These calculated values have been blurred a little, so none is exact

monoclinic hafnium dioxide [P2$_1$/c, #14], defect pair of a vacancy on the oxygen sublattice and a tungsten dopant on a hafnium site (VO–WHf)
functional: approximate DFT-HSE06
transition level below conduction band (0/-1): 0.55 eV